# Approximate values from a learned model for materials that may not exist (not calculations)

Within ML-r2SCAN+rVV10, the cadmium–sulfur anti-site defect pair in CdS (cadmium sulfide) in P3_221 (charge: 0) is found to have an energy to exchange two nearby atoms of 4.40 eV.
The aluminum–gallium anti-site defect pair in AlGa5V4 in P4/m (charge: 0) was studied in ML-r2SCAN, where its energy to exchange two nearby atoms equals 0.04 eV.
Ru and Ta on each other's sites in Sr4La2RuTaO12 in C2/m (charge: 0) was studied in ML-r2SCAN, where its energy to exchange two nearby atoms equals -0.09 eV.
Fe and Zn on each other's sites in La3Zn4Fe9C2 in Pmma (charge: 0) was studied in ML-r2SCAN, where its energy to exchange two nearby atoms equals 0.64 eV.